Surrogate-model predictions

4H-silicon carbide, Ga substituting for Si complexed with vanadium substituting for Si | ML-estimated HSE06 (remark: shallow levels aren't counted) | transition level below conduction band (-1/-2) 0.58 eV
c-boron nitride, Li_{B}-O_{i} | estimated HSE06 | binding energy (positive if they attract) (Fermi level at the valence band's top) 2.23 eV
lanthanum oxide (La2O3) (#164), Ni hopping between interstitial positions, hexagonal, singly positive | ML-predicted HSE06 | migration barrier 0.66 eV
gallium nitride (GaN), Li_{i}-O_{i} | ML-estimated HSE06 | binding energy (positive if they attract) (Li_i(+1) + O_i(-2) → Li_i–O_i(-1)) 1.5 eV
germanium (Ge), Ag_{Ge}-V_{Ge} | ML-predicted HSE06 (remark: shallow levels aren't counted) | transition level above valence band (-1/-2) 0.46 eV
wurtzite ZnO (P63mc), Mn on Zn's site next to interstitial Cl | ML-predicted HSE06 | binding energy (positive if they attract) (Fermi level at the conduction band's bottom) 0.41 eV
Si2N2O (Cmc21), Ga on O's site next to O on N's site | ML-estimated HSE06 (remark: shallow levels aren't counted) | transition level above valence band (+3/+2) 0.33 eV
IGZO (InGaZnO4) (#10), Sr hopping between interstitial positions, ordered crystalline, doubly positive | estimated r2SCAN | migration barrier 1.29 eV